Estimates from a network trained on simulations for real and hypothetical materials.

Within ML-r²SCAN+rVV10 with HSE06 band edges, single-layer arsenene/Ag(111) (remark: this method failed a lab check) is found to have an electron barrier height of 0.5 eV. a-Hf₀.₉Ga₀.₁O₁.₉₅ in contact with 3C-SiC was studied in ML-r²SCAN with hybrid band edges (remark: a learned potential made the glass; this method failed a lab check), where its electron barrier height equals 2.3 eV. Within ML-r²SCANh, trigonal ErAgTe₂ (erbium silver telluride) in No. 156 (remark: without LO-TO splitting) is found to have a highest Γ-point phonon frequency of 155 cm^-1. BaCrN2 in P-4 was studied in ML-r²SCAN, quasi-harmonic to first order, where its direction-averaged linear expansion coefficient αL(300 K) computed with the r2SCAN functional equals 8 ×10⁻⁶ K⁻¹. Within ML-DFT (r2SCAN), orthorhombic Ba₄Au₃Tl intermetallic in No. 25 is found to have a modulus of rigidity (G) of 12 GPa. Within ML-hybrid DFT (HSE06), rhombohedral Ag₄InAlNa₄O₄F₆ in No. 166 is found to have an estimated bandgap of 2.5 eV. The (110) surface plane of cubic SrCu₆GeS₈ in No. 216 was studied in an ML model of the study of adsorption in HSE06 (starting from r²SCAN's structures), where its H adsorption energy (HSE06) equals -0.9 eV. The neutral sulfur vacancy (V_S) in trigonal CdTa₆LuRb₁₂SbS₃₄ in No. 156 (S-rich) was studied in ML-r²SCAN+rVV10, where its formation energy equals 0.2 eV. Within ML-r²SCAN with HSE06 band edges, an interstitial hydrogen atom (Hᵢ) in cubic TaFeSb (tantalum iron antimonide) in No. 216 (remark: further charges may be stable) is found to have a (+/0) charge transition level above the VBM of 1.5 eV. Within ML-DFT (r2SCAN), TlSmS2 in I-42d (remark: 4f levels left out) is found to have an estimated bandgap of 2.3 eV. Within ML-hybrid DFT (HSE06), N vacancy in Sn4Cl6AgN3 in I-42d (remark: further charges may be stable) is found to have a (0/-) charge transition level above the VBM of 1.4 eV. Within ML-DFT (r2SCAN), TbPdTi in P-62m is found to have a ρ(300 K) of 129 μΩ·cm.